Surrogate-model predictions

a film of monoclinic Ca₃WO₆(010) on rhombohedral MoS₂(0001) was studied in surrogate r²SCAN+rVV10, where its W_sep equals 0.41 J/m^2.

a film of monoclinic MoO₂(010) on orthorhombic AlGaN₂(100) [wurtzite (11-20)] was studied in surrogate r²SCAN+rVV10 (remark: this method failed a lab check: work of separation), where its W_sep equals 2.02 J/m^2.

a film of TiSi₂(001) (Fddd) on tetragonal Na₂HgO₂(110) was studied in surrogate r²SCAN+rVV10 (remark: this method failed a lab check: work of separation), where its W_sep equals 1.91 J/m^2.

Within surrogate r²SCAN+rVV10, a film of orthorhombic ScGe₂(010) on rhombohedral TlSbTe₂(01-12) (remark: this method failed a lab check: work of separation) is found to have a W_sep of 1.46 J/m^2.